Every entry in this file is a machine-learned estimate of what the listed functional would return, not a calculated or measured result. Some random noise has been added.

Applied to a missing La atom next to C on the La site (VLa–CLa) in hexagonal La2O3 (P-3m1), surrogate HSE06 hybrid DFT gives the binding energy of the complex (neutral pair from neutral constituents, energy released on pairing) as 3.88 eV.
According to surrogate r2SCAN meta-GGA, the minimum segregation energy (interface minus semiconductor interior, at the most favourable site) for Ru at an interstitial site placed at the Pt2Ge-on-Si(100) interface (remark: an idealized interface) equals -2.9 eV.
Property: binding energy Eb (isolated defects minus complex) for neutral defects; system: the Cl_{i}-Li_{i} associate in CuAu-type InGaAs2 (an ordered alloy); surrogate HSE06 hybrid DFT value: -0.15 eV.
For the E_bind (positive means attraction) for neutral defects for the chromium-molybdenum pair (Cr_i–Mo_i) in cuprous oxide (Pn-3m), the surrogate HSE06 hybrid DFT value is about 3.2 eV.
Within surrogate r2SCAN meta-GGA, the bulk-to-interface transfer energy (dopant energy at the best interface site minus that in the semiconductor) for Ti at an interstitial site at the boundary between Si(111) and a film of NbAu2 (relaxed from COD 1510446) (remark: an idealized interface) comes to about -1.11 eV.
With the surrogate r²SCAN+rVV10 functional, the work of separation after relaxation for Ir(001) deposited over a sheet density of 5.1e14 S atoms per cm² on zircon-structured ZrSiO4(100) (remark: this method failed a lab check: a work of adhesion's change between two substrates) works out to 0.44 J/m^2.
In surrogate HSE06 hybrid DFT, the binding energy of the complex (energy cost of separating the pair) for neutral pair from neutral constituents associated with a complex of a F interstitial defect and a Zn interstitial defect (F(i)–Zn(i)) in Si-I is 0.8 eV.
For a system consisting of the Te–Ti complex (Te_Si–Ti_i) in diamond cubic elemental silicon, the surrogate HSE06 hybrid DFT association energy (neutral pair from neutral constituents, energy cost of separating the pair) is 0.75 eV.
The surrogate HSE06 hybrid DFT functional places the pair binding energy (> 0 is attractive) for neutral defects for a nearest-neighbor Sr(Ge)–As(Ge) pair in α-Ge at about 1.76 eV.
Question: For O on Ge's site next to interstitial Na in zinc-blende SiGe (F-43m, an ordered alloy), what is the association energy (energy released on pairing) for neutral pair from neutral constituents in surrogate HSE06 hybrid DFT? Answer: 1.2 eV.
